The (010) surface of BiCrNbO6 (space group Cmm2) (from the bulk band edges) was studied in ML-HSE, where its valence band maximum below the vacuum level equals 6.7 eV.
Sc11P4S24 (space group C2/m) was studied in ML-r2SCAN+rVV10, where its G equals 25 GPa.
Within ML-r²SCAN, the (102) surface of TiNbCu2Ge4 (space group P4mm) is found to have a r²SCAN ΔE_ads(H) of -0.4 eV.
Within ML-r2SCAN with HSE06 band edges, an YC2 contact on c-BN(110) (remark: this method failed a lab check) is found to have a φBn of 2.2 eV.